Predictions of a model fitted to DFT for real and hypothetical materials

ML-r²SCAN+rVV10 with HSE06 band edges predicts that trigonal BaMg2As2(0001)/cubic RuSi(100) has a VBO (BaMg2As2 − RuSi) of -0.54 eV. ML-r²SCAN+rVV10 with HSE06 band edges predicts that R3m Sb2TeSe2(0001) on P-421m BaSe3(100) has a VBO (Sb2TeSe2 − BaSe3) of 0.75 eV. ML-r²SCAN+rVV10 with HSE06 band edges predicts that SiO2(001) (I-42d)/rhombohedral SrCN2(01-12) has a VBO (SiO2 − SrCN2) of -3.02 eV. ML-r²SCAN+rVV10 with HSE06 band edges gives cuprite Cu2O(110)/cubic SrO(100) a VBO (Cu2O − SrO) of 1.56 eV. ML-r²SCAN+rVV10 with HSE06 band edges gives cubic PbTiO3(100)/rhombohedral RbLuSe2(10-14) a VBO (PbTiO3 − RbLuSe2) of -1.80 eV. ML-r²SCAN+rVV10 with HSE06 band edges gives monoclinic InNbO4(11-1)/tetragonal SnO2(100) a VBO (InNbO4 − SnO2) of 0.18 eV. ML-r²SCAN+rVV10 with HSE06 band edges predicts that P41212 TeO2(101) on F-43m CdTe(110) has a VBO (TeO2 − CdTe) of -1.99 eV. ML-r²SCAN+rVV10 with HSE06 band edges predicts that monoclinic AlGa3N4(010) [wurtzite (11-20)]/tetragonal Ba2ZrO4(001) has a VBO (AlGa3N4 − Ba2ZrO4) of 1.74 eV. ML-r²SCAN+rVV10 with HSE06 band edges gives orthorhombic Sr2Si(001)/orthorhombic Pb2OClF(111) a VBO (Sr2Si − Pb2OClF) of 2.90 eV. ML-r²SCAN+rVV10 with HSE06 band edges predicts that hexagonal GaN(11-20)/tetragonal BaSrTi2O6(110) [perovskite (100)] has a VBO (GaN − BaSrTi2O6) of 1.16 eV. ML-r²SCAN+rVV10 with HSE06 band edges predicts that Cmce KO(111) on Amm2 BaTiO3(010) has a VBO (KO − BaTiO3) of 2.13 eV. ML-r²SCAN+rVV10 with HSE06 band edges predicts that monoclinic Bi2In4S9(001)/rock-salt MgO(100) has a VBO (Bi2In4S9 − MgO) of 1.07 eV. ML-r²SCAN+rVV10 with HSE06 band edges predicts that cubic antiperovskite K3AuO(110)/monoclinic MnPS3(001) has a VBO (K3AuO − MnPS3) of 1.81 eV. ML-r²SCAN+rVV10 with HSE06 band edges predicts that hexagonal ScAl3C3(10-12)/TiO2(110) (P42/mnm), fit 2 has a VBO (ScAl3C3 − TiO2) of 2.73 eV. ML-r²SCAN+rVV10 with HSE06 band edges gives trigonal MgBr2(0001)/tetragonal BaCu2O2(100) a VBO (MgBr2 − BaCu2O2) of -3.82 eV. ML-r²SCAN+rVV10 with HSE06 band edges gives Fm-3m LiBr(100) on P63/mmc MoTe2(0001) a VBO (LiBr − MoTe2) of -1.98 eV.